Estimated by a model fitted to DFT

With estimated r2SCAN+rVV10, we obtain for Fm-3m Pt(100) on P-421c Pd4S(110) a work of separation per unit area of 3.93 J m⁻².

With estimated r2SCAN+rVV10, we obtain for Fm-3m HoS(100) on P63/mcm Hf5Si3(10-10) a work of separation per unit area of 2.22 J m⁻².

Calculations on a body-centered cubic Ta(110)/Nowotny–Juza LiZnN(110) stack with estimated r2SCAN+rVV10 (remark: this method failed a lab check: work of separation) yield a work of separation per unit area of 3.51 J m⁻².

Calculations on a B2 SmRh(111)/tetragonal MoSi$_2$(101) stack with estimated r2SCAN+rVV10 yield a work of separation per unit area of 3.76 J m⁻².